To the reader: each result here is what a machine-learned model estimates the named functional would give, not a calculation or measurement. Some random noise has been added.

With exchange and correlation described by estimated DFT-HSE06, the complex binding energy (positive = bound) for neutral defects for a complex of a magnesium-on-strontium substitution and an iron interstitial defect (Mg_Sr–Feᵢ) in tetragonal TiSrO₃ (#140) is about 2.1 eV.
Estimated DFT-HSE06 | a Sc–Cl defect pair (Sc(B)–Cl(i)) in c-boron nitride | binding energy (positive means attraction) for neutral pair from neutral constituents | about 1.69 eV
The estimated DFT-HSE06 prediction for the pairing energy for neutral pair from neutral constituents (energy released on pairing) of a defect pair of arsenic-site carbon and a molybdenum interstitial (C(As)–Mo(i)) in zinc-blende AsGa (F-43m) is 1.2 eV.
This section concerns substitutional zinc on the cadmium site paired with a hydrogen interstitial defect (Zn_Cd–H_i) in zinc-blende cadmium(II) telluride, whose association energy (energy released on pairing) for neutral pair from neutral constituents in estimated DFT-HSE06 is about 0.68 eV.
Our estimated DFT-HSE06 estimate of the pair binding energy (neutral defects, positive if bound) for Au on Ti's site next to interstitial N in rutile TiO2 (P42/mnm) is 1.7 eV.
The entry for the (Ti$_{\mathrm{i}}$–Nb$_{\mathrm{i}}$) defect complex in rutile TiO$_2$ (P4$_2$/mnm) records the estimated DFT-HSE06 binding energy (positive if they attract) (between neutral defects) as -1.4 eV.
The E_b (positive if bound) for neutral pair from neutral constituents that estimated DFT-HSE06 assigns to a vacancy of O next to La on Si's site in ZrSiO4 (I41/amd) is 6.8 eV.
Estimated DFT-HSE06 predicts the binding energy for neutral pair from neutral constituents (energy released on pairing) for Cd on La's site next to interstitial Co in rhombohedral LaAlO3 (R-3c) to be about 5.0 eV.
As for the (S_i–P_C) defect complex in 3C-SiC (F-43m, cubic), the pairing energy (positive = bound) for neutral pair from neutral constituents with estimated DFT-HSE06 comes out at 1.93 eV.
The entry for the Ru–Ag complex (Ruᵢ–Agᵢ) in B3 AlAs records the estimated DFT-HSE06 binding energy (positive if they attract) (between neutral defects) as 0.4 eV.
Estimated binding energy (positive if they attract) (between neutral defects) for a pair made of a Sr-on-Al substitution and an interstitial H atom in zinc-blende AlAs (estimated DFT-HSE06): 2.6 eV.
For reference, the estimated DFT-HSE06 binding energy for neutral pair from neutral constituents (positive means attraction) for Mg on Zn's site next to interstitial Ag in zinc-blende ZnSe (F-43m) is about 0.77 eV.
Note on a Sr–S defect pair (Sr_Zn–S_i) in zinc-blende ZnS (#216): binding energy (positive if they attract) (between neutral defects) with estimated DFT-HSE06 is 0.9 eV.
Property: binding energy of the complex for neutral pair from neutral constituents (isolated defects minus complex); system: a vacancy of O next to Sb on Zr's site in monoclinic ZrO2 (P21/c); estimated DFT-HSE06 value: 1.20 eV.
The pairing energy (positive = bound) for neutral defects obtained with estimated DFT-HSE06 for the (Se_O–La_Hf) defect complex in ordered Hf0.5Zr0.5O2 (Pc, ordered alloy phase) is 0.5 eV.
Going by estimated DFT-HSE06, the association energy (neutral defects, energy released on pairing) for the Mnᵢ-Liᵢ complex in α-quartz germanium dioxide should be 0.86 eV.
Turning to the Mo–Ti complex (Mo<sub>i</sub>–Ti<sub>Al</sub>) in alpha-Al<sub>2</sub>O<sub>3</sub> (R-3c, rhombohedral), the estimated DFT-HSE06 binding energy (neutral pair from neutral constituents, energy cost of separating the pair) amounts to 2.4 eV.
